Surrogate-model predictions

At the surrogate r2SCAN+rVV10 level, a MoP(10-11)/BaSe(100) junction (remark: this method failed a lab check: work of separation) shows a work of separation of 0.99 J/m².

According to surrogate r2SCAN+rVV10, P6/mmm ScB2(11-20) on Pnma ZrGe(010) has a work of separation of 3.82 J/m².

At the surrogate r2SCAN+rVV10 level, I4/mcm Cr5B3(112) on P-3m1 PtSe2(0001) shows a work of separation of 2.43 J/m².

At the surrogate r2SCAN+rVV10 level, an AgScSe2(10-12)/CaUO4(01-12) junction shows a work of separation of 0.8 J/m².